These calculated values have been blurred a little, so none is exact.

As for In in place of Ge or Si at the interface of Si0.5Ge0.5 on Si(110) (1.19×10¹⁴ per cm²) (remark: the alloy is an ordered stand-in), the energy of the substitutional solute deep inside the Si region, relative to the primary interface site with approximate r²SCAN comes out at about 0.25 eV.
The relative energy when substituting for Si in the first Si atomic layer (main interface site = 0) that approximate r²SCAN assigns to a substitutional Te impurity (Ge or Si site) at the Si0.5Ge0.5-on-Si(001) interface (1.69 x 10^14 cm^-2) (remark: the alloy is an ordered stand-in) is 0.07 eV.
Next is a substitutional Sn impurity (Ge or Si site) at the Si0.75Ge0.25-on-Si(110) interface (1.19 x 10^14 cm^-2) (remark: the alloy is an ordered stand-in), where approximate r²SCAN puts the relative energy when substituting for Si in the first Si atomic layer (main interface site = 0) at -0.02 eV.
In approximate r²SCAN, the energy change on moving the impurity from the main interface site to the Al site in the second atomic layer of AlN associated with Fe in place of Al or Ga at the interface of AlN on GaN(0001) (2.85×10¹⁴ per cm²) is 0.0 eV.
Method: approximate r²SCAN; property: energy change on moving the solute from the main interface site to a substitutional site in the 6th Ge atomic layer; structure: indium replacing germanium or silicon at the interface of Si0.5Ge0.5 grown on (001)-oriented germanium (1.55 x 10^14 cm^-2) (remark: the alloy is an ordered stand-in); value: 0.0 eV.
